Learned estimates of DFT results for possibly hypothetical materials (not simulated directly)

With ML-HSE06, we obtain for cubic AlIrP (space group #198) a predicted electronic band gap of 0.00 eV.

With ML-r²SCAN+rVV10, we obtain for a BaO2(001)/LaTe(100) stack (remark: this method failed a lab check) a work of interfacial separation of 2.75 J m-2.

Calculations on amorphous Si61Cu23Zr16 oxide with ML-r2SCAN (remark: a learned potential made the glass) yield a DC dielectric constant of 6.78.

Calculations on the Ge/Si1−xGex (x = 0.875) heterojunction on Si0.5Ge0.5(001) with ML-HSE06 with spin–orbit coupling (remark: this method failed a lab check) yield a valence band lineup (Ge measured from Si0.125Ge0.875) of 0.13 eV.